Estimates, from a fitted model

# ML-estimated highest phonon frequency [cm⁻¹]; ML-estimated Debye θ [K]; ML-estimated bulk modulus [GPa]
AsSmO3 720 358 110
Tl2GeO4 770 207 49
FeSeI 290 166 21
Na2La2Ti2.88V0.12O10 (I4/mmm) 870 510 130
Dy0.1Tm0.9CdGa 210 285 78
PSnV 390 349 110
Sn1.96Ni0.04OF2 650 205 24
Mg2EuH6 1500 448 42